Ni7Mo3P6W6 [P-1], neutral P vacancy, P-rich / ML-r2SCAN / energy of formation: 2.93 eV
GaPdHo [Pnma], neutral vacancy on the Ga sublattice (V_Ga), Ga-rich limit / ML-r2SCAN / energy of formation: 1.96 eV
Cu2Ir3Sc2 [Cmmm], neutral vacancy on the Cu sublattice (V_Cu), Cu-rich limit / ML-r2SCAN / energy of formation: 1.02 eV
Sr3Si2Tl6O16 [P-1], neutral vacancy on the Tl sublattice (V_Tl), Tl-rich limit / ML-r2SCAN / energy of formation: 4.78 eV
Al2BeTi2Si2N8 [P1], neutral vacancy on the N sublattice (V_N), N-rich limit / ML-r2SCAN / energy of formation: 4.12 eV
Sr2Pt3ZnSi4 [P-4m2], neutral Si vacancy, Si-rich / ML-r2SCAN / energy of formation: 1.14 eV
SrMn3S4 [P2/c], neutral S vacancy, S-rich / ML-r2SCAN / energy of formation: 3.72 eV
Zn2AlFe [P4/mmm], neutral vacancy on the Fe sublattice (V_Fe), Fe-rich limit / ML-r2SCAN / energy of formation: 0.61 eV
Sn3Sb2Se6 [R-3m], neutral vacancy on the Se sublattice (V_Se), Se-rich limit / ML-HSE06+D3 / energy of formation: 1.67 eV
WNbZrHf2C5 [P6_3mc], neutral vacancy on the W sublattice (V_W), W-rich limit / ML-r2SCAN / energy of formation: 3.06 eV
Ru3BeO9 [P2_1/m], neutral vacancy on the O sublattice (V_O), O-rich limit / ML-r2SCAN / energy of formation: 1.30 eV
Li2NiZrO4 [I-4m2], neutral O vacancy, O-rich / ML-r2SCAN / energy of formation: 5.69 eV
KPdPaSe3 [Cmcm], neutral Pa vacancy, Pa-rich / ML-r²SCAN+rVV10 / energy of formation: 5.96 eV
Pd5CaGe2 [Immm], neutral vacancy on the Ca sublattice (V_Ca), Ca-rich limit / ML-r2SCAN / energy of formation: 3.56 eV
La2Pt6Si [C2/m], neutral Pt vacancy, Pt-rich / ML-r2SCAN / energy of formation: 1.13 eV
PrRbTe4 [P4/nbm], neutral vacancy on the Te sublattice (V_Te), Te-rich limit / ML-r²SCAN+rVV10 / energy of formation: 1.19 eV
BaNi2N4 [Cmmm], neutral N vacancy, N-rich / ML-r2SCAN / energy of formation: 0.98 eV
ScAlTiO5 [Pbca], neutral O vacancy, O-rich / ML-r2SCAN / energy of formation: 5.97 eV
Co2Mn2Ba [I4/mmm], neutral vacancy on the Ba sublattice (V_Ba), Ba-rich limit / ML-r2SCAN / energy of formation: 2.29 eV
BaYAuTe3 [P21/m], neutral Au vacancy, Au-rich / ML-r²SCAN+rVV10 / energy of formation: 0.48 eV
ScAs3 [Pm-3m], neutral Sc vacancy, Sc-rich / ML-r2SCAN / energy of formation: 2.99 eV
GaMg3N3 [Cc], neutral vacancy on the Mg sublattice (V_Mg), Mg-rich limit / ML-r2SCAN / energy of formation: 4.82 eV
IrRh3La8 [Cm], neutral vacancy on the Rh sublattice (V_Rh), Rh-rich limit / ML-r2SCAN / energy of formation: 1.92 eV
Hf3Si2O10 [I4mm], neutral vacancy on the Hf sublattice (V_Hf), Hf-rich limit / ML-r2SCAN / energy of formation: 16.49 eV
RuReMn2Mg4N8 [C2], neutral vacancy on the N sublattice (V_N), N-rich limit / ML-r2SCAN / energy of formation: 0.87 eV
SiSb4Se8 [F-43m], neutral vacancy on the Se sublattice (V_Se), Se-rich limit / ML-r²SCAN+rVV10 / energy of formation: 1.44 eV
InY6La4 [Fm-3m], neutral vacancy on the In sublattice (V_In), In-rich limit / ML-PBEsol / energy of formation: 2.74 eV
K4Na6Yb3Nb10Ni2O35 [Imm2], neutral O vacancy, O-rich / ML-r²SCANh / energy of formation: 4.97 eV
Zr3Sc4O12 [R-3c], neutral O vacancy, O-rich / ML-r2SCAN / energy of formation: 6.20 eV
V4Mg2CsSi8O24 [C2/m], neutral vacancy on the Cs sublattice (v_Cs), Cs-rich limit / ML-r2SCAN / energy of formation: 2.57 eV
BeHf3BN2 [R3m], neutral vacancy on the N sublattice (V_N), N-rich limit / ML-r2SCAN / energy of formation: 3.90 eV
Re2LiRbO8 [C2/m], neutral vacancy on the Re sublattice (V_Re), Re-rich limit / ML-r2SCAN / energy of formation: 9.47 eV